These calculated values have been blurred a little, so none is exact

monoclinic Ga2O3, pair made of a vacancy on the Ga sublattice and Mg substituting for Ga (VGa–MgGa) | approximate DFT-HSE06 (remark: Mg_Ga–v_Ga(+1) can rearrange into a lower defect; the host may rearrange around Mg_Ga–v_Ga(+1); Mg_Ga–v_Ga(-1) has rearranged away from the named sites; Mg_Ga–v_Ga can rearrange into a lower defect) | (−1/+1) charge transition level above the VBM: 1.67 eV